Machine-learning estimates for materials that may not exist

Formula & Method & Remark & Interfacial work of separation [J m-2] \\
\hline
interface between Tl(0001) and V-terminated V$_3$Si(111) (A15 type) & ML-r²SCAN+rVV10 & this method failed a lab check & 1.93 \\